Compound; Symmetry; Method; Electron band mass [m_e]
MnSc2TeO8; #65; ML-r2SCAN+U; 2.9